Machine-learning estimates, not calculations

compound	space group	case	method	result
3C-carborundum	-	Be–B complex (Be_C–B_Si)	ML-estimated HSE	binding energy of the complex (energy cost of separating the pair) for B_Si⁻ + Be_C⁰ ⇌ (B_Si-Be_C)⁻ 1.49 eV
rutile (titania)	-	C–Ta complex (C_i–Ta_Ti)	ML-estimated HSE	binding energy of the complex (energy cost of separating the pair) for Ta_Ti⁺ + C_i⁰ ⇌ (Ta_Ti-C_i)⁺ 0.17 eV
zinc-blende SiGe	F-43m	S on Si's site next to Sb on Si's site, an ordered alloy	surrogate HSE	binding energy of the complex (energy cost of separating the pair) for Fermi level in the middle of the gap 0.05 eV
zinc-blende GaAs	F-43m	interstitial Be next to interstitial Li	ML-predicted HSE	binding energy of the complex (energy cost of separating the pair) for Fermi level at the valence band maximum -0.57 eV
m-zirconium oxide	-	Cl–Ba complex (Cl_O–Ba_Zr)	ML-predicted HSE	binding energy of the complex (energy cost of separating the pair) for Ba_Zr⁰ + Cl_O³⁺ ⇌ (Ba_Zr-Cl_O)³⁺ 1.27 eV
zincblende boron nitride	-	Sn–C complex (Sn_B–C_B)	ML-predicted HSE	binding energy of the complex (energy cost of separating the pair) for neutral defects 2.34 eV
diamond cubic elemental silicon	-	Si–Co complex (Si_i–Co_i)	ML-predicted HSE	binding energy of the complex (energy cost of separating the pair) for Co_i⁰ + Si_i⁰ ⇌ (Co_i-Si_i)⁰ 1.56 eV
3C-gallium(III) phosphide	-	Se–Na complex (Se_P–Na_Ga)	ML-estimated HSE	binding energy of the complex (energy cost of separating the pair) for Fermi level in the middle of the gap 1.15 eV
beta-gallia	-	As–As complex (As_Ga–As_Ga)	ML-predicted HSE	binding energy of the complex (energy cost of separating the pair) for As_Ga⁰ + As_Ga⁰ ⇌ (As_Ga-As_Ga)⁰ 0.26 eV
hafnium zirconate (HfZrO4)	Pc, No. 7	Mn–C complex (Mn_Zr–C_Zr), an ordered alloy	ML-predicted HSE	binding energy of the complex (energy cost of separating the pair) for neutral defects 0.53 eV
m-hafnium dioxide	-	Sn–Cd complex (Sn_Hf–Cd_Hf)	ML-predicted HSE	binding energy of the complex (energy cost of separating the pair) for Fermi level at the conduction band minimum -0.53 eV
2H-tungsten disulphide	P63/mmc, No. 194	Te–Nb complex (Te_S–Nb_W)	ML-HSE	binding energy of the complex (energy cost of separating the pair) for Fermi level in the middle of the gap -0.03 eV
2H-tungsten(IV) selenide	P63/mmc, No. 194	Ti–O complex (Ti_W–O_Se)	ML-predicted HSE	binding energy of the complex (energy cost of separating the pair) for O_Se⁰ + Ti_W²⁻ ⇌ (O_Se-Ti_W)²⁻ 0.32 eV
tetragonal strontium titanium oxide	I4/mcm, No. 140	Cr–vacancy complex (Cr_i–V_Sr)	ML-predicted HSE	binding energy of the complex (energy cost of separating the pair) for V_Sr²⁻ + Cr_i²⁺ ⇌ (V_Sr-Cr_i)⁰ 1.19 eV
cubic diamond (carbon)	-	P–Br complex (P_C–Br_C)	ML-HSE	binding energy of the complex (energy cost of separating the pair) for Fermi level in the middle of the gap -0.97 eV
tetragonal germanium oxide	-	Cu–B complex (Cu_Ge–B_Ge)	ML-estimated HSE	binding energy of the complex (energy cost of separating the pair) for neutral defects 1.1 eV
cubic BAs	F-43m	magnesium substituting for boron complexed with zinc substituting for boron	estimated HSE	binding energy of the complex (energy cost of separating the pair) for Mg_B⁻ + Zn_B⁺ ⇌ (Mg_B-Zn_B)⁰ 0.48 eV
alpha-Al2O3	R-3c	Sb on Al's site next to interstitial N	ML-predicted HSE	binding energy of the complex (energy cost of separating the pair) for Sb_Al²⁺ + N_i⁺ ⇌ (Sb_Al-N_i)³⁺ -0.75 eV
zincblende cadmium(II) telluride	-	Co–I complex (Co_i–I_Te)	estimated HSE	binding energy of the complex (energy cost of separating the pair) for I_Te⁺ + Co_i⁺ + 2 e⁻ ⇌ (I_Te-Co_i)⁰ -0.1 eV
CuAu-I ordered InGaAs2	P-4m2, No. 115	Cu–Cd complex (Cu_i–Cd_In), an ordered alloy	ML-HSE	binding energy of the complex (energy cost of separating the pair) for neutral defects 1.06 eV
diamond-cubic Ge	Fd-3m	Se on Ge's site next to interstitial F	surrogate HSE	binding energy of the complex (energy cost of separating the pair) for Fermi level at the conduction band minimum 0.86 eV
α-gallium(III) nitride	-	Zr–Sb complex (Zr_Ga–Sb_Ga)	surrogate HSE	binding energy of the complex (energy cost of separating the pair) for Fermi level at the valence band maximum -0.84 eV
rutile SnO2	P42/mnm	C on O's site next to Mg on Sn's site	estimated HSE	binding energy of the complex (energy cost of separating the pair) for C_O²⁺ + Mg_Sn²⁻ ⇌ (C_O-Mg_Sn)⁰ 2.46 eV
wurtzite aluminium nitride	P63mc, No. 186	Na–Li complex (Na_i–Li_Al)	ML-estimated HSE	binding energy of the complex (energy cost of separating the pair) for Li_Al²⁻ + Na_i⁺ ⇌ (Li_Al-Na_i)⁻ 1.94 eV
cubic yttrium(III) oxide	-	Si–Sc complex (Si_O–Sc_Y)	ML-HSE	binding energy of the complex (energy cost of separating the pair) for Sc_Y⁰ + Si_O²⁻ ⇌ (Sc_Y-Si_O)²⁻ 0.63 eV
indium gallium zinc oxide (InGaZnO4)	P2/m, No. 10	F–Ca complex (F_i–Ca_Ga), an ordered alloy	surrogate HSE	binding energy of the complex (energy cost of separating the pair) for Ca_Ga⁻ + F_i⁻ ⇌ (Ca_Ga-F_i)²⁻ 0.24 eV
rocksalt magnesia	-	S–Ga complex (S_O–Ga_Mg)	ML-estimated HSE	binding energy of the complex (energy cost of separating the pair) for Fermi level at the valence band maximum -0.79 eV
zincblende zinc(II) sulfide	-	Se–Lu complex (Se_S–Lu_Zn)	surrogate HSE	binding energy of the complex (energy cost of separating the pair) for neutral defects 0.17 eV
A-lanthanum(III) oxide	-	P–Nb complex (P_O–Nb_La)	ML-estimated HSE	binding energy of the complex (energy cost of separating the pair) for Nb_La²⁺ + P_O⁻ ⇌ (Nb_La-P_O)⁺ 1.55 eV
quartz (silicon dioxide)	P3221, No. 154	Ca–Al complex (Ca_Si–Al_Si)	estimated HSE	binding energy of the complex (energy cost of separating the pair) for Fermi level at the valence band maximum 1.41 eV
fluorite calcium difluoride	-	Na–N complex (Na_Ca–N_F)	ML-estimated HSE	binding energy of the complex (energy cost of separating the pair) for N_F²⁻ + Na_Ca⁻ ⇌ (N_F-Na_Ca)³⁻ -1.04 eV
molybdenite (molybdenum(IV) sulfide)	P63/mmc, No. 194	Re–Ga complex (Re_Mo–Ga_Mo)	ML-estimated HSE	binding energy of the complex (energy cost of separating the pair) for Ga_Mo²⁻ + Re_Mo⁺ ⇌ (Ga_Mo-Re_Mo)⁻ 0.89 eV